Learned estimates of DFT results:

## (130)-oriented OSiZr$_3$ surface (Cmcm, No. 63)
ML-RPBE results
E$_{ads}$(H) from RPBE: -1.25 eV

## a-HfSiO$_4$/Mg$_3$Ir interface
ML-r2SCAN meta-GGA results
remark: a learned potential made the glass
unrelaxed work of separation: 1.49 J/m^2

## CdO$_8$Sr$_7$ (Fm$\bar{3}$m, No. 225), interstitial Ru (Ru$_{i}$)
ML-HSE06 hybrid DFT results
remark: further charges may be stable
transition level ε(+/0) measured from the VBM: 3.12 eV

## (010)-oriented BaSe surface (P2$_1$/c, No. 14), from the bulk band edges
ML-HSE06 hybrid DFT results
ionization potential (IP): 4.70 eV

## amorphous Si14S47Ga24Se15
ML-r²SCAN+rVV10 results
remark: a learned potential made the glass
energy of formation from the elements: -0.59 eV per atom

## Mn$_4$W$_{11}$ (P$\bar{1}$, No. 2), W vacancy hopping, path: the easiest
ML-r²SCAN on a learned potential's paths results
migration energy ΔE$_m$: 2.19 eV

## amorphous Ca57Al43 oxide
ML-r²SCAN with HSE06's shift results
remark: a learned potential made the glass; this method failed a lab check
estimated optical band gap (Tauc): 5.09 eV

## (100)-oriented HgRbSnTe$_4$Tl surface (P2$_1$, No. 4)
ML-r²SCAN+rVV10 results
ionization potential (IP): 5.17 eV